These calculated values have been blurred a little, so none is exact

Within approximate HSE06, calcium substituting for aluminum adjacent to germanium substituting for aluminum in alpha-Al2O3 is found to have a (0/2-) level relative to the valence band maximum of 6.17 eV.